These calculated values have been blurred a little, so none is exact

wurtzite AlN (space group P63mc), one Ge atom in place of a host Al atom in the first coordination shell of a single Ti atom replacing Al / approximate HSE06 / binding energy associated with Ge_Al(+1) + Ti_Al(0) → Ge_Al–Ti_Al(+1) -0.48 eV
HfZrO4 (space group Pc), Al at a site normally held by Hf adjacent to Si on the Hf sublattice, an ordered alloy / approximate HSE06 / binding energy associated with Al_Hf(0) + Si_Hf(0) → Al_Hf–Si_Hf(0) 0.92 eV
α-quartz SiO2, first-neighbour pair formed by substitutional C on the Si site and an interstitial Na atom / approximate HSE06 (remark: C_Si–Na_i can rearrange into a lower defect) / fixed-charge binding energy for C_Si(0) + Na_i(+1) → C_Si–Na_i(+1) 0.71 eV
β-Ga2O3 (space group C2/m), nitrogen on the oxygen site paired with substitutional titanium on the gallium sublattice / approximate HSE06 / complex binding energy for total charge +2 -0.47 eV
wurtzite GaN, Be on the Ga site paired with the Ga vacancy / approximate HSE06 (remark: Be_Ga–v_Ga can rearrange into a lower defect) / pair binding energy at total charge -1 0.36 eV
anatase TiO2, nearest-neighbor pair of a Nb_Ti substitution and a F_O substitution / approximate HSE06 / charge-neutral pair binding energy 0.03 eV
zinc-blende InP (space group F-43m), substitutional Sn on the In site and an interstitial H atom on neighbouring sites / approximate HSE06 / neutral complex dissociation energy 1.19 eV
hexagonal La2O3, nearest-neighbour configuration of a vacancy on the O sublattice and Y at a site normally held by La / approximate HSE06 / binding energy (positive if they attract) (Y_La(0) + v_O(-2) → Y_La–v_O(-2)) 0.03 eV
4H-SiC, Mg_Si-F_i pair / approximate HSE06 / binding energy of the complex formed via Mg_Si(-2) + F_i(+1) → Mg_Si–F_i(-1) 2.23 eV
rock-salt MgO, complex of substitutional Ga on the Mg sublattice and a vacant O site / approximate HSE06 / charge-conserving binding energy for Ga_Mg(+1) + v_O(+2) → Ga_Mg–v_O(+3) -0.77 eV
zinc-blende GaAs (space group F-43m), single Ga atom replacing As and the Si-on-As substitution side by side / approximate HSE06 / binding energy of the complex formed via Ga_As(+1) + Si_As(-1) → Ga_As–Si_As(0) 0.44 eV
diamond cubic Si (space group Fd-3m), As on Si's site next to interstitial Si / approximate HSE06 (remark: As_Si–Si_i(-1) has rearranged away from the named sites) / stabilization energy of the pair in As_Si(+1) + Si_i(-1) + e⁻ → As_Si–Si_i(-1) 1.49 eV